Estimated by a model fitted to DFT

monoclinic HfO2, extra N atom between lattice sites in the first coordination shell of Si on the O sublattice by ML-HSE06 (remark: shallow levels aren't counted) → +8/+5 ionization level above the VBM 0.68 eV
alpha-Al2O3 in R-3c, nearest-neighbour pair of Ga on the Al sublattice and one Li atom in place of a host Al atom by ML-HSE06 (remark: shallow levels aren't counted) → -1/-2 ionization level above the VBM 1.5 eV
C, Si(i)^+4, diamond-cubic by ML-r2SCAN → kinetic barrier to long-range diffusion 2.76 eV
MgO in Fm-3m, interstitial Co diffusion, rock-salt, charge +2 by ML-predicted r2SCAN → migration barrier 0.59 eV
crystalline InGaZnO4, with Ga and Zn ordered in rows, Ag_Ga-Sc_Zn pair by estimated HSE06 → equilibrium binding energy at mid-gap 0.82 eV
Hf0.5Zr0.5O2 in hafnia's polar orthorhombic form, with Hf and Zr in alternate (001) planes, nearest-neighbour pair of substitutional Ti on the Hf site and Ca substituting for Hf by ML-predicted HSE06 → binding energy of the pair in charge state 0 0.47 eV
bixbyite Y2O3, antimony substituting for yttrium paired with a silicon atom occupying an oxygen site by ML-predicted HSE06 → fixed-charge binding energy (q = +4) 0.95 eV
hexagonal La2O3 in P-3m1, lithium atom at an interstitial site beside zirconium at a lanthanum site by ML-estimated HSE06 → binding energy for Zr_La(+1) + Li_i(+1) → Zr_La–Li_i(+2) 0.28 eV
zinc-blende BAs, Mo_B-Cu_i pair by ML-HSE06 → binding energy (positive if they attract) (between neutral defects) 1.03 eV
wurtzite AlN in P63mc, interstitial Co next to interstitial N by ML-estimated HSE06 → charge-conserving binding energy for Co_i(+1) + N_i(0) → Co_i–N_i(+1) 1.42 eV
bixbyite In2O3, Mo on In's site next to Nb on In's site by ML-estimated HSE06 → complex binding energy, Mo_In(+1) + Nb_In(+2) → Mo_In–Nb_In(+3) -0.54 eV
bulk 2H-MoS2, vacancy of Mo next to interstitial Fe by ML-HSE06 → binding energy with pair and constituents neutral 3.51 eV
Si-I, gold substituting for silicon paired with a chlorine interstitial by surrogate HSE06 → stabilization energy of the pair in Au_Si(-1) + Cl_i(+1) → Au_Si–Cl_i(0) 1.25 eV
4H-SiC, In occupying one C site as a nearest neighbour of Se occupying one C site by estimated HSE06 → binding energy (positive if they attract) (Fermi level at mid-gap) 0.83 eV
cuprite Cu2O, interstitial Hf atom carrying total charge +2 by ML-estimated r2SCAN → long-range migration barrier 0.93 eV
monoclinic ZrO2, interstitial O and the Na_i defect on neighbouring sites by surrogate HSE06 → equilibrium binding energy at the conduction band's bottom 0.66 eV